# Output of a DFT surrogate for known or invented materials

When a-Zr–Ta–Ba–Al–O (16.1 at.% Zr, 8.4 at.% Ta, 8.1 at.% Ba, 2.5 at.% Al and 65 at.% O) is calculated with ML-r2SCAN+rVV10 (remark: a learned potential made the glass), the formation energy is -3.43 eV/atom.